{"formula": "YZrAl", "sg": "P4/nmm", "xc": "ML-r2SCAN", "plasma frequency ω_p [eV]": 3.08}
{"formula": "interface of AlGaAs (Al content 31.25%) with InGaP (In content 37.5%), (001) orientation, at the in-plane lattice constant of GaAs", "xc": "ML-HSE06 + SOC", "remark": "this method failed a lab check", "conduction band step from Al0.3125Ga0.6875As to In0.375Ga0.625P [eV]": -0.02}
{"formula": "Cd4Nb2O9", "sg": "P21/c", "case": "O vacancy", "xc": "ML-r²SCAN with HSE06 band edges", "remark": "further charges may be stable", "trap level E_t − E_v (1+/0) [eV]": 3.17}
{"formula": "Fm-3m PbS(100) on R-3m NaInSe2(01-12)", "xc": "ML-r²SCAN+rVV10 with HSE06 band edges", "valence band step from NaInSe2 to PbS [eV]": 1.82}
{"formula": "IrCdCuO6", "sg": "P-31c, no. 163", "xc": "ML-HSE06", "predicted band gap [eV]": 0.70}
{"formula": "amorphous As28Te72", "xc": "ML-HSE06", "remark": "a learned potential made the glass", "predicted energy gap excluding band tails [eV]": 1.24}
{"formula": "interface of SiGe (Ge content 50%) with AlGaSb (Al content 37.5%), (001) orientation, at the in-plane lattice constant of Ge", "xc": "ML-HSE06 + SOC", "remark": "this method failed a lab check", "valence band step from Al0.375Ga0.625Sb to Si0.5Ge0.5 [eV]": -0.66}
{"formula": "Mn3Os3Ru4", "sg": "P21", "xc": "ML-r2SCAN", "predicted band gap [eV]": 0.00}
{"formula": "SbO5P", "sg": "P2_12_12_1, no. 19", "case": "paired P-on-Sb and Sb-on-P antisites, charge: 0", "xc": "ML-r2SCAN", "close anti-site pair energy [eV]": 3.42}
{"formula": "Al2CuGe2O7F2", "sg": "Pnma, no. 62", "xc": "ML-r2SCAN", "shear modulus of elasticity [GPa]": 76}
{"formula": "FeSO4", "sg": "Cmcm, no. 63", "xc": "ML-r²SCAN+U", "remark": "without LO-TO splitting", "highest-frequency Γ mode without LO–TO splitting [cm^-1]": 1226}
{"formula": "Sc3Si5 on 4H-SiC(0001)", "xc": "ML-r2SCAN", "interface energy [J m-2]": 1.32}
{"formula": "amorphous La68P19B13 oxide", "xc": "ML-r²SCAN+rVV10", "remark": "a learned potential made the glass", "formation energy per atom (E_form) [eV atom⁻¹]": -3.44}
{"formula": "P213 RhSi(111) on F-43m ScNiSb(110)", "xc": "ML-r²SCAN+rVV10 with HSE06 band edges", "remark": "this method failed a lab check", "E_c − E_F at the interface [eV]": 0.27}
{"formula": "Hf", "sg": "P6_3/mmc, no. 194", "case": "single molybdenum impurity atom", "xc": "ML-r2SCAN", "solution enthalpy referenced to the pure solute element [eV]": 1.16}
{"formula": "rhombohedral SbI3(01-12)/orthorhombic SrV2O6(100) interface", "xc": "ML-r²SCAN+rVV10", "remark": "this method failed a lab check", "interface separation energy [J m-2]": 0.17}
{"formula": "Zn0.1875Mg0.8125S/In0.125Al0.875As0.625P0.375 on GaAs(001)", "xc": "ML-HSE06 + SOC", "remark": "this method failed a lab check", "valence band step from In0.125Al0.875As0.625P0.375 to Zn0.1875Mg0.8125S [eV]": -1.89}
{"formula": "Cr3Ca5O12Cl", "sg": "P6_3, no. 173", "xc": "ML-r²SCAN+U", "E_form [eV atom⁻¹]": -2.72}
{"formula": "Ca4Si2O7F2", "sg": "P21/c", "case": "interstitial O", "xc": "ML-r²SCAN with HSE06 band edges", "remark": "further charges may be stable", "trap level E_t − E_v (1+/0) [eV]": 0.93}
{"formula": "cubic AgBr(100)/cubic Si(110) interface, fit 2", "xc": "ML-r²SCAN+rVV10", "remark": "this method failed a lab check", "interface separation energy [J m-2]": 1.18}
{"formula": "Mg2SiO4 (013) surface", "sg": "Imma, no. 74", "case": "from the bulk band edges", "xc": "ML-r2SCAN", "IP [eV]": 6.48}
{"formula": "AlSb3O6 (0001) surface", "sg": "R3m, no. 160", "case": "from the bulk band edges", "xc": "ML-r²SCAN+rVV10", "IP [eV]": 5.53}
{"formula": "BeNa2O2 (101) surface", "sg": "I-42d, no. 122", "case": "from the bulk band edges", "xc": "ML-HSE06", "IP [eV]": 4.43}
{"formula": "Sc", "sg": "Im-3m, no. 229", "case": "single calcium impurity atom", "xc": "ML-r2SCAN", "solution enthalpy referenced to the pure solute element [eV]": 1.04}